Estimates, from a fitted model

For each compound: ML-estimated melting temperature [K]; ML-estimated heat of formation [eV/atom]; ML-estimated Debye temperature [kelvins]; ML-estimated linear expansion coefficient [×10⁻⁶ K⁻¹]
Cu2Co = 1300 0.07 365 16
Tb26Rh8In9 = 1300 -0.66 196 12
Sr3NiB2As2O12 = 1600 -2.5 464 11
Ni3Rh = 1700 -0.02 428 12
Cu3TcBr10 = 510 -0.48 139 26
Ti3SbF15 = 550 -3.2 274 19
Li3Nd6NbGe3O19 = 1800 -3.0 436 11
Ca0.9Sr0.1F2 = 1500 -4.2 483 20